| formula | symmetry | theory | electron band mass [m_0] |
|---|---|---|---|
| NZP-type BaTi<sub>4</sub>(PO<sub>4</sub>)<sub>6</sub> | - | ML-r²SCAN | 22.0 |
| triclinic lanthanum titanium aluminum oxide (LaTi<sub>5</sub>AlO<sub>13</sub>) | P-1 | ML-r2SCAN+U | 7.0 |
| triclinic SrAcFeTaO<sub>6</sub> | P-1 | ML-r2SCAN+U | 2.8 |
| TcB3O8 | Pna21 | ML-r2SCAN+rVV10 | 14.5 |
| Rb3YPu2S6 | C2/m | ML-r2SCAN+rVV10 | 18.4 |
| monoclinic bismuth nickel hafnium oxide (Bi<sub>2</sub>NiHfO<sub>6</sub>) | P2<sub>1</sub>/c | ML-r²SCAN | 1.10 |
| monoclinic CsNa3O10Si2Tb | Pc | ML-r²SCAN | 9.9 |
| CsScZr2N4 | R-3m | ML-r²SCAN | 0.46 |